Approximate values from a learned model for known or invented materials (not simulated directly):

[ML-HSE] rhombohedral Tc₃TiAs₄ in R3̄m: predicted band gap = 0.00 eV
[ML-G0W0 with spin-orbit coupling] Ag2B2TeS3 in Pm: predicted band gap = 2.00 eV
[ML-HSE] orthorhombic CuAsSe in Fmmm: predicted band gap = 0.00 eV
[ML-HSE] monoclinic C₁₁H₇ClO₆ in C2/c: predicted band gap = 3.68 eV